{"compound": "AgZnAsO4", "space_group": "P213", "system": "(100) surface, from the bulk band edges", "method": "ML-r2SCAN", "ionization potential [eV]": 6.95}
{"compound": "VN₂O₇", "space_group": "No. 14", "system": "(11-3) facet, from the bulk band edges", "method": "ML-r2SCAN", "ionization potential [eV]": 7.65}
{"compound": "V₂CoO₆", "space_group": "No. 15", "system": "(100) facet, from the bulk band edges", "method": "ML-r²SCAN+U", "ionization potential [eV]": 8.52}
{"compound": "CaI₂", "space_group": "No. 164", "system": "(10-10) facet, from the bulk band edges", "method": "ML-r²SCAN+rVV10", "ionization potential [eV]": 6.85}
{"compound": "AsF3", "space_group": "R-3c", "system": "(10-10) surface, from the bulk band edges", "method": "ML-HSE06", "ionization potential [eV]": 8.12}
{"compound": "Ba₂Ge₂Se₅", "space_group": "No. 62", "system": "(011) facet, from the bulk band edges", "method": "ML-r²SCAN+rVV10", "ionization potential [eV]": 4.63}
{"compound": "SnCaF₆", "space_group": "No. 225", "system": "(211) facet, from the bulk band edges", "method": "ML-r2SCAN", "ionization potential [eV]": 10.35}
{"compound": "LaPSe₄", "space_group": "No. 2", "system": "(011) facet, from the bulk band edges", "method": "ML-r²SCAN+rVV10", "ionization potential [eV]": 5.93}
{"compound": "ordered Cs₀.₅Na₂.₅As", "space_group": "No. 156", "system": "(0001) facet, from the bulk band edges", "method": "ML-r²SCAN+rVV10", "ionization potential [eV]": 1.96}
{"compound": "Cs₂NaFeC₆N₆", "space_group": "No. 14", "system": "(111) facet, from the bulk band edges", "method": "ML-r2SCAN", "ionization potential [eV]": 6.66}
{"compound": "Cs₂BaO₂", "space_group": "No. 141", "system": "(110) facet, from the bulk band edges", "method": "ML-HSE06", "ionization potential [eV]": 2.64}
{"compound": "Mo2Te3Se", "space_group": "P3m1", "system": "(0001) surface, from the bulk band edges", "method": "ML-r²SCAN+rVV10", "ionization potential [eV]": 4.88}
{"compound": "RbErZnSe3", "space_group": "Cmcm", "system": "(001) surface, from the bulk band edges", "method": "ML-r2SCAN", "remark": "4f levels left out", "ionization potential [eV]": 5.08}
{"compound": "Li2Tl2NpS4", "space_group": "C2/m", "system": "(001) surface, from the bulk band edges", "method": "ML-r2SCAN", "ionization potential [eV]": 4.37}
{"compound": "GdCeO₂Br₂", "space_group": "No. 99", "system": "(110) facet, from the bulk band edges", "method": "ML-HSE06", "ionization potential [eV]": 5.14}
{"compound": "TaSbCr2S8·2H2O", "space_group": "P-1", "system": "(010) surface, from the bulk band edges", "method": "ML-r2SCAN", "ionization potential [eV]": 5.35}